Output of a DFT surrogate for possibly hypothetical materials (not first-principles results):

Compound, Theory, Remark, Energy of formation from the elements [eV per atom]
"germanium-arsenic-tellurium glass (20 at.% Ge, 37 at.% As and 43 at.% Te)", ML-r²SCAN+rVV10, a learned potential made the glass, 0.09
amorphous Si66H23Al11 at 2.310 g/cm³, ML-r²SCAN+rVV10, a learned potential made the glass, 0.19